Surrogate-model predictions for materials that may not exist (not calculations):

ML-DFT-r2SCAN gives NiAlO(BO3) (Pnma, #62) (remark: without LO-TO splitting) a highest optical phonon frequency at Γ of 1425 cm^-1.
ML-r2SCAN+rVV10 predicts that Zr3Ge3As8 (I2_13, #199) (remark: without LO-TO splitting) has a highest optical phonon frequency at Γ of 270 cm^-1.
ML-DFT-r2SCAN predicts that Ta2W2O11 (C2) (remark: without LO-TO splitting) has a highest optical phonon frequency at Γ of 1022 cm^-1.
ML-DFT-r2SCAN gives KBrF4 (Immm) (remark: without LO-TO splitting) a highest optical phonon frequency at Γ of 535 cm^-1.